MnHg8 [I4/mmm] by ML-r²SCAN -> stiffness matrix element C33 55 GPa